Estimates, from a fitted model

compound | ML-estimated band gap [electron volts]
In20W12Cl4O63, 3.65
ZnTeF, 1.49
Rb₁.₅₄Cu₀.₃₉Ti₇.₆₁O₁₆, 2.79
Co0.55Mn0.45Cr2O4 (Fd-3m), 2.64
In₀.₀₄Ga₀.₉₆As, 1.35
Na₂TiMoS₆, 1.25
LiSb₃Cl₂O₄, 3.50
Ba₀.₈₅Sn₀.₁₅Te, 2.03
Li0.3Ag1.7PdO2, 0.75
SbAsRu (Pmn21), 0.52
Be₁₀As₃GeN₅, 1.74
Mo0.69W0.31Se1.2O0.8, 1.43
SrSi4O9, 7.26
Cs₄HgS₃.₉₉Se₀.₀₁HO₀.₅, 2.22
SrLi₂GeSe₄ (No. 121), 2.55
BaZnGeO4 (Pna21), 4.78
YbV₂Bi₀.₉La₀.₁O₈, 2.74
Fe₀.₁₇Zr₀.₅Ti₀.₅Se₂, 0.20
As₂BaS₆, 2.56
NiRuTeO₆, 1.25
Rb₀.₀₉Cs₀.₉₁PbI₃, 1.85
TlYO2, 2.64
LuAgS₃, 1.80
NaCrS₂O₆, 2.86